Estimates for ideal, clean interfaces

Pmmn RuB2(110) on top of P6_3/mmc Mg(10-11) by ML-predicted r2SCAN+rVV10 → work of separation 2.61 J m-2
Fm-3m PtSn2(110) on I-42d ZnGeAs2(110) by ML-predicted r2SCAN+rVV10 (remark: this method failed a lab check: work of separation) → work of separation 0.95 J m-2